Learned estimates of DFT results for known or invented materials

Formula, Space group, Method, Plasma frequency [eV]
triclinic Ga₂Pt₂MnTi, "P-1, #2", ML-r²SCAN, 2.72
orthorhombic Zn₆YSc₅, "Cmmm, #65", ML-r²SCAN, 3.80
Zr3S4, Cmmm, ML-r²SCAN, 5.20
tetragonal ORh₂Zn, "P4/mmm, #123", ML-r²SCAN, 5.00